# Surrogate-model predictions for known or invented materials

ML-hybrid DFT (HSE06) run on AuOF (Cmcm) finished: predicted band gap Eg = 2.83 eV
ML-hybrid DFT (HSE06) run on C6H10Cl2N2 (P-1) finished: predicted band gap Eg = 4.89 eV
ML-hybrid DFT (HSE06) run on W4Cu2O13 (P-1) finished: predicted band gap Eg = 1.85 eV
ML-hybrid DFT (HSE06) run on Si11H8AuBr (P-1) finished: predicted band gap Eg = 2.18 eV
ML-hybrid DFT (HSE06) run on C24H16Cl2CuN2O4 (P-1) finished: predicted band gap Eg = 3.00 eV
ML-hybrid DFT (HSE06) run on TaCa3Te4S2O8 (P1) finished: predicted band gap Eg = 0.32 eV
ML-hybrid DFT (HSE06) run on Zr3DyN2 (P2/m) (remark: 4f levels left out) finished: predicted band gap Eg = 0.00 eV
ML-hybrid DFT (HSE06) run on HfNd2Cs2Se6 (C2/m) (remark: 4f levels left out) finished: predicted band gap Eg = 2.43 eV